Surrogate-model predictions

With surrogate r²SCAN+rVV10, we obtain for HfPdSn (100) grown on ZrSiO₄ (100) an ideal work of separation of 1.36 J m⁻².

Calculations on ScB₂ (0001) grown on Hf₂S (0001) with surrogate r²SCAN+rVV10 yield an ideal work of separation of 7.15 J m⁻².

Calculations on CaAg (001) grown on Yb (110) with surrogate r²SCAN+rVV10 yield an ideal work of separation of 1.41 J m⁻².

With surrogate r²SCAN+rVV10, we obtain for K (110) grown on ZnGeN₂ (010) (remark: this method failed a lab check: work of separation) an ideal work of separation of 0.96 J m⁻².